Predictions of a model fitted to DFT for real and hypothetical materials (not simulated directly):

[ML-r²SCAN+rVV10 with HSE06 band edges] monoclinic InSbSe [#8], Cl incorporated on the Se sublattice, growth conditions giving the lowest defect formation energy (remark: further charges may be stable): ΔH_f (E_F = E_VBM + E_g/2) = 0.7 eV
[ML-r²SCAN with HSE06 band edges] orthorhombic TmAgSe2 [#19], Ge incorporated on the Se sublattice, growth conditions giving the lowest defect formation energy (remark: further charges may be stable): ΔH_f (E_F = E_VBM + E_g/2) = 3.1 eV
[ML-r²SCAN+rVV10 with HSE06 band edges] LaPS4 [I41/acd], Sb on S's site, in the growth that favours it most (remark: further charges may be stable): ΔH_f (E_F = E_VBM + E_g/2) = 2.0 eV
[ML-r²SCAN with HSE06 band edges] hexagonal ScAlCO [#186], Sc monovacancy, growth conditions giving the lowest defect formation energy (remark: further charges may be stable): ΔH_f (E_F = E_VBM + E_g/2) = 4.9 eV
[ML-r²SCAN with HSE06 band edges] Mg2HgCdS4 [I-42m], Li on Hg's site, in the growth that favours it most (remark: further charges may be stable): ΔH_f (E_F = E_VBM + E_g/2) = 0.4 eV
[ML-r²SCAN with HSE06 band edges] cubic Mg24Zr3TiS8O24 [#225], Li incorporated on the Mg sublattice, growth conditions giving the lowest defect formation energy (remark: further charges may be stable): ΔH_f (E_F = E_VBM + E_g/2) = 0.1 eV
[an ML model of the study of a defect (r²SCAN, against HSE06's band edges)] tetragonal MgGeAs2 [#122], Rh incorporated on the Ge sublattice (remark: further charges may be stable): defect formation energy at mid-gap under the most favorable growth conditions = 2.8 eV
[an ML model of the study of a defect (r²SCAN, against HSE06's band edges)] Ga3AlP4 [P-43m], V on Al's site (remark: further charges may be stable): defect formation energy at mid-gap under the most favorable growth conditions = 1.5 eV
[ML-r²SCAN with HSE06 band edges] Tl3HgZn2F9 [Aea2], Hg on F's site, in the growth that favours it most (remark: further charges may be stable): ΔH_f (E_F = E_VBM + E_g/2) = 1.9 eV
[ML-r²SCAN with HSE06 band edges] rhombohedral TmOBr [#166], S incorporated on the Br sublattice, growth conditions giving the lowest defect formation energy (remark: further charges may be stable): ΔH_f (E_F = E_VBM + E_g/2) = 0.8 eV
[ML-r²SCAN+rVV10 with HSE06 band edges] tetragonal AgCd2GaO4 [#121], Li incorporated on the Cd sublattice, growth conditions giving the lowest defect formation energy (remark: further charges may be stable): ΔH_f (E_F = E_VBM + E_g/2) = 1.3 eV
[an ML model of the study of a defect (r²SCAN, against HSE06's band edges, with one trapped carrier's self-interaction removed)] orthorhombic Si2(PuN2)N2 [#41], interstitial H (remark: further charges may be stable): defect formation energy at mid-gap under the most favorable growth conditions = 0.4 eV
[ML-r²SCAN with HSE06 band edges] monoclinic BaSi(PO4)2 [#12], La incorporated on the Ba sublattice, growth conditions giving the lowest defect formation energy (remark: further charges may be stable): ΔH_f (E_F = E_VBM + E_g/2) = 1.1 eV
[ML-r²SCAN with HSE06 band edges] orthorhombic ordered W0.5Mo0.5O3 [#38], Cl incorporated on the O sublattice, growth conditions giving the lowest defect formation energy (remark: further charges may be stable): ΔH_f (E_F = E_VBM + E_g/2) = 0.5 eV
[ML-r²SCAN with HSE06 band edges] SrVO2(SeO3)F [Pbca], W on V's site, in the growth that favours it most (remark: further charges may be stable): ΔH_f (E_F = E_VBM + E_g/2) = 0.3 eV
[ML-r²SCAN with HSE06 band edges] Ca2SiSe4 [I-42m], Dy on Ca's site, in the growth that favours it most (remark: further charges may be stable): ΔH_f (E_F = E_VBM + E_g/2) = 0.7 eV
[ML-r²SCAN+rVV10 with HSE06 band edges] Na3LiNp2S6 [P-1], F on S's site, in the growth that favours it most (remark: further charges may be stable): ΔH_f (E_F = E_VBM + E_g/2) = 0.6 eV
[an ML model of the study of a defect (r²SCAN, against HSE06's band edges)] BaTiO3 [R3m], interstitial H (remark: further charges may be stable): defect formation energy at mid-gap under the most favorable growth conditions = 0.6 eV
[ML-r²SCAN+rVV10 with HSE06 band edges] hexagonal CdS [#186], interstitial O, growth conditions giving the lowest defect formation energy (remark: further charges may be stable): ΔH_f (E_F = E_VBM + E_g/2) = 1.9 eV
[ML-r²SCAN with HSE06 band edges] orthorhombic ordered Hg0.25Zn0.75Te [#31], Te-on-Hg antisite, growth conditions giving the lowest defect formation energy (remark: further charges may be stable): ΔH_f (E_F = E_VBM + E_g/2) = 1.5 eV
[ML-r²SCAN+rVV10 with HSE06 band edges] rhombohedral PbSnTe2 [#160], Co incorporated on the Sn sublattice, growth conditions giving the lowest defect formation energy (remark: further charges may be stable): ΔH_f (E_F = E_VBM + E_g/2) = 1.0 eV
[ML-r²SCAN+rVV10 with HSE06 band edges] CaS [Fm-3m], Mn on Ca's site, in the growth that favours it most (remark: further charges may be stable): ΔH_f (E_F = E_VBM + E_g/2) = 0.4 eV
[ML-r²SCAN+rVV10 with HSE06 band edges] tetragonal Cu2CdSiTe4 [#121], N incorporated on the Te sublattice, growth conditions giving the lowest defect formation energy (remark: further charges may be stable): ΔH_f (E_F = E_VBM + E_g/2) = 3.3 eV
[ML-r²SCAN+rVV10 with HSE06 band edges] Cu2InAlTe4 [I-4], interstitial H, in the growth that favours it most (remark: further charges may be stable): ΔH_f (E_F = E_VBM + E_g/2) = 1.7 eV